compound  symmetry  case  functional  remark  result
carbon in platinum at 600 K  -  -  ML-r²SCAN  -  ΔG_seg at grain boundaries -0.35 eV
Li6Se2S  C2/c  -  ML-r²SCAN  -  mh 1.15 mₑ
La3CrCd4Ga4O16  Pmm2  -  ML-r2SCAN+U+rVV10  -  formation energy -2.40 eV per atom
Si0.81Zr0.19O1.286N0.476 glass  -  -  ML-r2SCAN+rVV10  a learned potential made the glass  Young's modulus (Y) 108 GPa
I4/mmm TiAl3(001) on Fm-3m TaC(100)  -  -  ML-r2SCAN+rVV10  this method failed a lab check  separation work 2.75 J/m^2
Tl2MgTe4  I-4  -  ML-r2SCAN+rVV10  -  formation energy -0.38 eV per atom
ZnGaGe64Pd2Au  F-43m  -  ML-r²SCAN  -  bulk elastic modulus 71 GPa
Zn3SeS2  Cc  S on the Zn site (S_Zn)  ML-r2SCAN with HSE06 band edges  further charges may be stable  acceptor level (-1/0) above Ev 1.77 eV
Ca3YZn4  P4/mmm  -  ML-r²SCAN  -  formation energy -0.27 eV per atom
BaSr3Ti4O12  P4/mmm  -  ML-QSGW  -  estimated VBM–CBM gap 4.54 eV
Pb15As27Te11Se47 glass  -  -  ML-r2SCAN+rVV10  a learned potential made the glass  material density 5.32 g/cc
BaB4O7  Pmn21  F atom occupying an O lattice site (F_O)  ML-HSE06  further charges may be stable  donor level (0/+1) above Ev 6.48 eV
Na4BaSb2  R-3m  (0001) facet  ML-r2SCAN+rVV10  -  surface formation energy 0.36 J/m^2
C24H34N2O10  P-1  -  ML-r²SCAN  -  isotropic average of the lattice thermal conductivity tensor at room temperature without isotopic disorder (phonon Boltzmann equation, r2SCAN meta-GGA) 1.48 W m-1 K-1
OsRh on HfSiO4  -  -  ML-r²SCAN  a learned potential made the glass  unrelaxed work of adhesion 0.93 J/m^2
Ba3Ca12La  F-43m  -  ML-r²SCAN  -  formation energy 0.04 eV per atom
ZrAl5  P6322  (11-20) facet  ML-r²SCAN  -  surface formation energy 1.29 J/m^2
Fm-3m Al(100) on Pnma SnS(100)  -  -  ML-r2SCAN+rVV10 with HSE06 band edges  this method failed a lab check  n-type Schottky barrier 0.61 eV
Ga2SeMoO6  C2/c  (1 1 0) facet, from the bulk band edges  ML-r2SCAN+U  -  E_vac − E_VBM 6.42 eV
YSi on H-terminated diamond(110)  -  -  ML-r2SCAN with HSE06 band edges  this method failed a lab check  n-type Schottky barrier 4.01 eV
Cd3(BO3)(PO4)  Cm  Cd migration by the vacancy mechanism, charge: 2, path: the easiest  ML-HSE06 on a learned potential's paths  -  migration energy ΔEm 0.87 eV
Cs4KRb3Zn4Sn3Pb  P2/m  -  ML-r²SCAN  -  effective mass of electrons 0.58 mₑ
Tl2AsTe  R-3m  -  ML-r2SCAN+rVV10  -  bulk elastic modulus 48.0 GPa
SrMgAgP5  P-421m  interstitial Sr  ML-r2SCAN with HSE06 band edges  further charges may be stable  donor level (0/+1) above Ev 1.34 eV
Ba2HgPd4Pt3  P-42m  (1 1 0) facet  ML-r2SCAN+rVV10  -  surface formation energy 1.36 J/m^2
Sc2GaTc6Ge6  P1  -  ML-r²SCAN  -  formation energy -0.40 eV per atom
In(SH)S  Pmn21  S_In + In_S antisite pair, charge: 0  ML-r2SCAN+rVV10  -  energy required to interchange two atoms on nearby lattice sites 3.88 eV
Ge44Te20S36 glass  -  -  ML-r2SCAN with HSE06's shift  a learned potential made the glass; this method failed a lab check  estimated Tauc bandgap Eg 0.82 eV
LiAuMgSiS4  P21  -  ML-r²SCAN  -  bulk elastic modulus 35.8 GPa
Pr3Zr2Ga18Rh3  P63/mmc  -  ML-r2SCAN+rVV10  -  formation energy -0.64 eV per atom
In2HfO5  Pnma  Nb atom occupying a Hf lattice site (Nb_Hf)  ML-r2SCAN with HSE06 band edges  further charges may be stable  donor level (0/+1) above Ev 3.31 eV
oxygen in cobalt at 900 K  -  -  ML-r²SCAN  -  ΔG_seg at grain boundaries -0.98 eV